Estimated by a model fitted to DFT

{"formula": "diamond cubic Si", "case": "nearest-neighbor pair of an extra, interstitial Si atom and interstitial Cu", "xc": "ML-estimated HSE06", "neutral complex dissociation energy [eV]": 1.43}
{"formula": "tetragonal SnO", "case": "complex of Ga at a Sn site and Hf in place of one Sn atom", "xc": "ML-predicted HSE06", "neutral-state association energy [eV]": 0.06}
{"formula": "m-HfO2", "case": "nearest-neighbour pair of N substituting for O and the V_O defect", "xc": "estimated HSE06", "Fermi-level-dependent binding energy at mid-gap [eV]": 0.85}
{"formula": "Y2O3", "sg": "Ia-3", "case": "vacancy-mediated phosphorus diffusion, bixbyite, on Y's site, paired with a vacancy of Y, charge -1", "xc": "ML-estimated r2SCAN", "rate-limiting migration barrier [eV]": 3.12}
{"formula": "monoclinic ZrO2", "case": "Mg_Zr-Y_Zr complex", "xc": "ML-HSE06", "neutral binding energy [eV]": 0.94}
{"formula": "zinc-blende GaAs", "case": "Cl occupying one As site with a single Be atom replacing Ga as its nearest neighbour", "xc": "surrogate HSE06", "binding energy (positive if they attract) (Be_Ga(-1) + Cl_As(0) → Be_Ga–Cl_As(-1)) [eV]": 0.49}
{"formula": "TiC", "sg": "Fm-3m", "case": "I_Ti-V_Ti pair, rock-salt", "xc": "ML-estimated r2SCAN", "energy barrier for diffusion (excluding formation) [eV]": 5.37}
{"formula": "BN", "case": "Cr in interstitial configuration in charge state 0, hexagonal", "xc": "ML-estimated r2SCAN", "rate-limiting migration barrier [eV]": 0.24}
{"formula": "rutile GeO2", "case": "nearest-neighbour pair of one Se atom in place of a host O atom and As on the Ge sublattice", "xc": "estimated HSE06", "remark": "shallow levels aren't counted", "transition level above valence band (+2/+1) [eV]": 0.48}
{"formula": "θ-Al2O3", "sg": "C2/m", "case": "Ta_Al substitution paired with a fluorine atom at an interstitial site", "xc": "ML-HSE06", "remark": "shallow levels aren't counted", "+1/0 charge-state transition energy above the VBM [eV]": 4.52}
{"formula": "zinc-blende ZnTe", "case": "W at a site normally held by Zn adjacent to the Zn_i defect", "xc": "ML-predicted HSE06", "remark": "shallow levels aren't counted", "+1/0 level, VBM-referenced [eV]": 1.36}
{"formula": "4H-silicon carbide", "case": "Ge at the Si position paired with an interstitial vanadium atom", "xc": "ML-HSE06", "binding energy of the complex (positive = bound) for (Ge_Si-vanadium_i)[+2] formed from Ge_Si[0] + vanadium_i[+2] [eV]": 0}
{"formula": "rutile TiO2", "sg": "P42/mnm", "case": "F_O-Sc_Ti pair", "xc": "ML-HSE06", "remark": "shallow levels aren't counted", "position of the 0/-1 level above the VBM [eV]": 3.12}
{"formula": "hexagonal GaN", "case": "As at a Ga site paired with a Sc_Ga substitution", "xc": "ML-estimated HSE06", "binding energy (positive if they attract) (Fermi level at the conduction band's bottom) [eV]": 0.25}
{"formula": "HfZrO4", "sg": "Pc", "case": "Ga_Hf-Fe_i complex, an ordered alloy", "xc": "ML-predicted HSE06", "remark": "shallow levels aren't counted", "-1/-3 level, VBM-referenced [eV]": 5.23}
{"formula": "α-quartz SiO2", "case": "interstitial N beside Ge replacing a Si atom", "xc": "ML-estimated HSE06", "neutral-state association energy [eV]": 0.12}
{"formula": "wurtzite AlN", "case": "Ta occupying one Al site immediately neighbouring Li on the Al sublattice", "xc": "surrogate HSE06", "binding energy (attraction positive) for Li_Al(-2) + Ta_Al(0) → Li_Al–Ta_Al(-2) [eV]": 0.33}
{"formula": "beta-Ga2O3", "case": "complex of a single C atom replacing Ga and a single Al atom replacing Ga at nearest-neighbour separation", "xc": "surrogate HSE06", "binding energy associated with Al_Ga(0) + C_Ga(+1) → Al_Ga–C_Ga(+1) [eV]": 0.05}
{"formula": "hexagonal La2O3", "case": "C on La's site next to a vacancy of La", "xc": "ML-HSE06", "binding energy at E_F = mid-gap [eV]": 0.92}
{"formula": "diamond", "case": "extra, interstitial C atom paired with a F interstitial", "xc": "surrogate HSE06", "energy gain upon C_i(-1) + F_i(-1) → C_i–F_i(-2) [eV]": 0.7}
{"formula": "rhombohedral perovskite LaAlO3", "case": "one Ga atom in place of a host La atom adjacent to a single Sb atom replacing La", "xc": "ML-predicted HSE06", "remark": "shallow levels aren't counted", "-2/-4 thermodynamic level (from VBM) [eV]": 4.78}
{"formula": "bixbyite In2O3", "sg": "Ia-3", "case": "complex of Ni at an interstitial site and an interstitial Cl atom at nearest-neighbour separation", "xc": "ML-estimated HSE06", "binding energy, neutral complex from neutral partners [eV]": 0.27}
{"formula": "2H-WSe2", "sg": "P63/mmc", "case": "Sc at a site normally held by W paired with substitutional La on the W site at nearest-neighbour distance", "xc": "ML-HSE06", "binding energy with the Fermi level at the conduction band's bottom [eV]": -0.94}
{"formula": "β-Si3N4", "case": "Re substituting for Si directly beside Mg occupying one Si site", "xc": "ML-predicted HSE06", "binding energy for E_F pinned at the conduction band's bottom [eV]": -1.74}
{"formula": "hafnon (HfSiO4)", "case": "complex of aluminum in place of one hafnium atom and a lanthanum atom occupying a hafnium site", "xc": "ML-estimated HSE06", "remark": "shallow levels aren't counted", "+1/0 thermodynamic level (from VBM) [eV]": 0.18}
{"formula": "tetragonal SrTiO3", "case": "nearest-neighbor pair of Zn at a Sr site and Y substituting for Ti", "xc": "surrogate HSE06", "pair binding energy at total charge 0 [eV]": 0.3}
{"formula": "diamond-cubic Ge", "sg": "Fd-3m", "case": "substitutional S on the Ge site with the N_i defect as its nearest neighbour", "xc": "estimated HSE06", "binding energy when E_F lies at the conduction band's bottom [eV]": 1.22}